laurionite-type barium hydroxide iodide, Er incorporated on the Ba sublattice, in the growth that favours it most by ML-r2SCAN+rVV10 with HSE06 band edges (remark: further charges may be stable) -> formation energy with the Fermi level at midgap 2.3 eV